Crystal	Theory	Remark	Result
melt-quenched amorphous WTi (atomic ratio W:Ti = 71:29)	ML-r2SCAN	a learned potential made the glass	mass density (ρ) 14.7 g/cm3
1L WSe2/Fe(110)	ML-r2SCAN+rVV10 with HSE06 band edges	this method failed a lab check	electron injection barrier 0.8 eV